Y6CTe3S2 in C2/m by ML-r²SCAN -> elastic constant (C66) 50 GPa
YNbP in Pnma by ML-r²SCAN -> elastic constant (C66) 106 GPa
Mn6MoCr in Cm by ML-r²SCAN -> elastic constant (C66) 78 GPa
Ba2GdCu2ZnTe8 in P4/mbm by ML-r²SCAN -> elastic constant (C66) 23 GPa
BaZnMoF7 in P21/c by ML-r²SCAN -> elastic constant (C66) 29 GPa
MgCr5O8 in I-4m2 by ML-r²SCAN -> elastic constant (C66) 61 GPa
YWMnSi2 in I-4m2 by ML-r²SCAN -> elastic constant (C66) 113 GPa
CoP in Cmcm by ML-r²SCAN -> elastic constant (C66) 103 GPa
Mg12InGe3 in P4/mmm by ML-r²SCAN -> elastic constant (C66) 31 GPa
Na2Zn(NH2)4 in P-1 by ML-r²SCAN -> elastic constant (C66) 9 GPa
Zn2FeRh in P4/mmm by ML-r²SCAN -> elastic constant (C66) 92 GPa
SrHf2Al16Pd2 in P1 by ML-r²SCAN -> elastic constant (C66) 62 GPa